- tetragonal Sr6MgIn in #139: ML-r2SCAN Poisson ratio 0.226
- monoclinic Ra3SiSn6O17 in #4: ML-r2SCAN shifted to the HSE06 gap Abbe number 36.5
- Mg2MnO4 in Imma: ML-r2SCAN with spin–orbit coupling conduction spin splitting 0.0 meV
- trigonal RhRuNbO6 in #163: ML-r2SCAN log moment slope with log volume 0.58
- orthorhombic V10Ge3B3 in #42: ML-r2SCAN formation energy with spin-orbit coupling -0.53 eV/atom
- tetragonal V5Cr4Co in #123: ML-r2SCAN permittivity at 633 nm (ε1) 14.8
- C2/m CuAl(10-1) on P63mc CdSe(10-10): ML-r2SCAN+rVV10 shortest distance across 2.39 Å
- orthorhombic Sr3SiPbO8 in #19: ML-r2SCAN cohesive energy 5.24 eV/atom
- tetragonal ordered Ba0.5Ca0.5Te in #123: ML-r2SCAN+rVV10 predicted gap slope with log volume 2.34 eV
- CdZnGe2P4 in I-4, Sb on Ge's site: ML-r2SCAN with HSE06 band edges (remark: further charges may be stable) transition level below conduction band (+1/0) 0.37 eV
- triclinic C11H11F3O2S in #2: ML-r2SCAN with spin–orbit coupling conduction spin splitting 0.0 meV
- tetragonal ScZnNb in #129: ML-r2SCAN elastic constant (C12) 80 GPa